Calculated results with some random noise added

With approximate r2SCAN, we obtain for P atom at an interstitial site carrying total charge -1 in Y3Al5O12 (Ia-3d) (garnet) (remark: In r2SCAN a form with the displaced host atom further from the guest, or the host further rearranged, lies up to 0.3 eV below the lowest compact form) a rate-limiting migration barrier (in all three dimensions) of 0.76 eV.
Calculations on a complex of substitutional magnesium on the silicon sublattice and a hydrogen interstitial in α-quartz SiO2 (P3221) with approximate HSE06 (remark: the host may rearrange around Mg_Si–H_i(+1); the host may rearrange around Mg_Si(0)) yield a fixed-charge binding energy (q = +1) of 1.72 eV.
With approximate HSE06, we obtain for a vacancy of In next to a vacancy of O in bixbyite In2O3 a binding energy (positive if they attract) (Fermi level at the conduction band's bottom) of 3.06 eV.
With approximate HSE06, we obtain for Sc on Hf's site next to Ta on Hf's site in baddeleyite-type HfO2 a transition level below conduction band (+1/0) of 5.2 eV.